Estimates from a network trained on simulations for materials that may not exist (not simulated directly).

| formula | space group | system | functional | E_vac − E_VBM [eV] |
|---|---|---|---|---|
| Ca2SiTe4(100) slab | #62 | from the bulk band edges | ML-HSE06 hybrid DFT | 6.12 |
| Cs4B9Po9(100) slab | #2 | from the bulk band edges | ML-HSE06 hybrid DFT | 4.30 |
| BaGeTeO6 | P312 | (0001) surface, from the bulk band edges | ML-HSE06 hybrid DFT | 5.15 |
| Sr2V3O9(001) slab | #4 | from the bulk band edges | ML-HSE06 hybrid DFT | 6.77 |
| K2MgSi4Bi2O13(001) slab | #25 | from the bulk band edges | ML-HSE06 hybrid DFT | 5.31 |
| P2S3(11-20) slab | #164 | from the bulk band edges | ML-HSE06 hybrid DFT | 5.79 |
| Cu3AsS4 | Pmn21 | (010) surface, from the bulk band edges | ML-HSE06 hybrid DFT | 5.52 |
| BaCo2ThO6(10-1) slab | #14 | from the bulk band edges | ML-HSE06 hybrid DFT | 5.80 |
| InGaF6 | R-3 | (10-14) surface, from the bulk band edges | ML-HSE06 hybrid DFT | 12.06 |
| olivine Mn2GeO4(100) slab | - | from the bulk band edges | ML-r²SCAN+U | 4.74 |
| AlNb3O9(201) slab | #12 | from the bulk band edges | ML-HSE06 hybrid DFT | 8.64 |
| TaSbO4 | Pna21 | (001) surface, from the bulk band edges | ML-r2SCAN meta-GGA | 6.92 |
| EuBr2 | Pnma | (100) surface, from the bulk band edges | ML-r²SCAN+rVV10 | 4.50 |
| AgMg2GaSe4 | C2/m | (131) surface, from the bulk band edges | ML-HSE06 hybrid DFT | 5.69 |
| NaMgScTeO6(10-2) slab | #4 | from the bulk band edges | ML-r2SCAN meta-GGA | 6.28 |
| Ga2AlVO6(100) slab | #15 | from the bulk band edges | ML-r²SCAN+U | 6.57 |
| LaInO3(0001) slab | #194 | from the bulk band edges | ML-HSE06 hybrid DFT | 6.59 |
| ordered In0.25Al1.75O3(100) slab | #2 | from the bulk band edges | ML-r2SCAN meta-GGA | 7.71 |
| ordered AgTe0.5S1.5(010) slab | #9 | from the bulk band edges | ML-HSE06 hybrid DFT | 6.24 |
| CeNH | F-43m | (110) surface, from the bulk band edges | ML-HSE06 hybrid DFT | 4.54 |
| YRuO4(10-1) slab | #14 | from the bulk band edges | ML-HSE06 hybrid DFT | 7.17 |
| Sr2CaSbN(100) slab | #123 | from the bulk band edges | ML-r²SCAN+rVV10 | 1.93 |
| YTaO4 | P2/c | (010) surface, from the bulk band edges | ML-HSE06 hybrid DFT | 8.70 |
| Zn2P2Se6(0001) slab | #148 | from the bulk band edges | ML-HSE06 hybrid DFT | 6.14 |